According to ML-r2SCAN+rVV10 with HSE06 band edges, a film of iron diphosphide (010) on ErAuSn(110), lattice match 2 (remark: 4f levels left out) has a valence band step from ErAuSn to FeP$_2$ of -1.33 eV.
At the ML-r2SCAN+rVV10 with HSE06 band edges level, a film of strontium orthovanadate (0001) on germanium(110), lattice match 2 shows a valence band step from Ge to Sr$_3$V$_2$O$_8$ of -2.74 eV.
According to ML-r2SCAN+rVV10 with HSE06 band edges, P63/mmc SrCuAs(0001) on Immm LiC(101) has a valence band step from LiC to SrCuAs of 4.36 eV.
According to ML-r2SCAN+rVV10 with HSE06 band edges, a film of strontium chloride (111) on scandium(III) selenide (001) has a valence band step from Sc$_2$Se$_3$ to SrCl$_2$ of -2.97 eV.
According to ML-r2SCAN+rVV10 with HSE06 band edges, R-3m Tl2O(0001) on P63/mmc AgAlO2(11-20) has a valence band step from AgAlO$_2$ to Tl$_2$O of 0.78 eV.
At the ML-r2SCAN+rVV10 with HSE06 band edges level, a film of indium phosphide (110) on mercuric fluoride (100) shows a valence band step from HgF$_2$ to InP of 1.95 eV.
According to ML-r2SCAN+rVV10 with HSE06 band edges, a film of tetragonal germanium dioxide (101) on OsAl$_2$(001) has a valence band step from OsAl$_2$ to GeO$_2$ of -2.79 eV.
At the ML-r2SCAN+rVV10 with HSE06 band edges level, a film of Bi$_2$GeTe$_4$(0001) on tungsten disulfide (0001) shows a valence band step from WS$_2$ to Bi$_2$GeTe$_4$ of 0.27 eV.